Estimated by a model fitted to DFT

Within surrogate HSE06, S on O's site next to Ta on Ge's site in quartz-type GeO2 is found to have an energy released by the reaction S_O(0) + Ta_Ge(+1) → S_O–Ta_Ge(+1) of -0.17 eV.
Within ML-predicted HSE06, one I atom in place of a host O atom next to the Al vacancy in α-Al2O3 (remark: shallow levels aren't counted) is found to have a location of ε(+4/+2) above the valence band edge of 0.53 eV.
Sr on Hf's site next to interstitial Cu in polar orthorhombic HfO2 (Pca21) was studied in ML-predicted HSE06, where its binding energy of the complex formed via Sr_Hf(-1) + Cu_i(+2) → Sr_Hf–Cu_i(+1) equals 0.96 eV.
Within ML-estimated HSE06, the Ti_Ga-F_i pair in zinc-blende GaAs (remark: shallow levels aren't counted) is found to have a thermodynamic charge transition level (0/-1) from the valence band of 1.05 eV.
Boron substituting for silicon next to a N_i interstitial in 4H-SiC (P63mc) was studied in estimated HSE06 (remark: shallow levels aren't counted), where its +2/+1 thermodynamic level (from VBM) equals 0.27 eV.
The B_Si-Mn_Si pair in diamond cubic Si (Fd-3m) was studied in ML-predicted HSE06, where its neutral binding energy equals 1.04 eV.
Within ML-HSE06, S on O's site next to W on Hf's site in HfZrO4 (Pc) (an ordered alloy) (remark: shallow levels aren't counted) is found to have a location of ε(-2/-3) above the valence band edge of 4.91 eV.
Within surrogate HSE06, the Ba_Zr-Zn_Zr complex in m-ZrO2 (remark: shallow levels aren't counted) is found to have a 0/-2 ionization level above the VBM of 1.23 eV.
A nearest-neighbor pair of an extra, interstitial Na atom and Zn substituting for Si in α-quartz SiO2 was studied in ML-HSE06, where its binding energy (attraction positive) for Zn_Si(0) + Na_i(+1) → Zn_Si–Na_i(+1) equals 0.67 eV.
A single Na interstitial paired with a single F atom replacing O at nearest-neighbour distance in wurtzite BeO (P63mc) was studied in estimated HSE06 (remark: shallow levels aren't counted), where its 0/-2 level, VBM-referenced equals 8.01 eV.
The nearest-neighbour configuration of one O atom in an interstitial position and Be substituting for Ga in β-Ga2O3 was studied in surrogate HSE06, where its defect-pair binding energy for Be_Ga(-1) + O_i(0) → Be_Ga–O_i(-1) equals 0.56 eV.
Within ML-HSE06, fluorine in place of one oxygen atom paired with a P_O substitution in HfSiO4 (I41/amd) is found to have a complex binding energy, F_O(+1) + P_O(+1) → F_O–P_O(+2) of 0.12 eV.
Within estimated r2SCAN, Co_int carrying total charge +3 in ZnSe (F-43m) (zinc-blende) is found to have a migration barrier of 0.93 eV.
Within ML-predicted r2SCAN, the +2 state of interstitial Be in cubic BN is found to have a migration barrier of 1.57 eV.
Within ML-predicted HSE06, an extra Ni atom between lattice sites paired with S substituting for O at nearest-neighbour distance in cubic Y2O3 (Ia-3) (remark: shallow levels aren't counted) is found to have a transition level for +4/+2 relative to the VBM of 1.03 eV.
Within surrogate HSE06, Fe(i) [+3] in MgO (Fm-3m) (rock-salt) is found to have a hopping barrier for long-range diffusion of 0.88 eV.
Within estimated HSE06, Fe on Zn's site next to Sb on Zn's site in zinc-blende ZnS is found to have a binding energy when E_F lies at the conduction band's bottom of 0.17 eV.
Within ML-HSE06, Ta migration by the vacancy mechanism in CdTe (F-43m) (zinc-blende, on Cd's site, paired with a vacancy of Cd, charge -2) is found to have an energy barrier for diffusion (excluding formation) of 1.45 eV.
Within ML-HSE06, the Nb_Mo-F_i complex in 2H-MoS2 (remark: shallow levels aren't counted) is found to have a transition level above valence band (-1/-2) of 0.35 eV.
Within surrogate HSE06, the Mn_Ga-Y_Ga pair in wurtzite GaN (remark: shallow levels aren't counted) is found to have a ε(+1/0) − E_V of 0.88 eV.
A single Be atom replacing La adjacent to a single O vacancy in rhombohedral LaAlO3 was studied in ML-HSE06 (remark: shallow levels aren't counted), where its +1/0 level relative to the VBM equals 3.96 eV.
Na on Ti's site next to Sn on Ti's site in anatase TiO2 was studied in estimated HSE06, where its binding energy (attraction positive) for Na_Ti(-3) + Sn_Ti(0) → Na_Ti–Sn_Ti(-3) equals 0 eV.
Within ML-HSE06, Cu on Sn's site next to N on O's site in litharge-type SnO is found to have a complex binding energy, Cu_Sn(+1) + N_O(-1) → Cu_Sn–N_O(0) of 0.7 eV.
Vanadium in an interstitial position neighboring In substituting for B in cubic BAs (F-43m) was studied in surrogate HSE, where its binding energy of the complex (In(B)^{×} + vanadium(i)^{•} ⇌ (In(B)–vanadium(i))^{•}, positive if bound) equals 0.27 eV.